Surrogate-model predictions

Compound	Theory	Work of separation [J m⁻²]
P42/mnm RuO2(100) on Fm-3m TaN(100)	estimated r2SCAN+rVV10	3.44
Th(100) grown on Zr2Se(110)	estimated r2SCAN+rVV10	2.57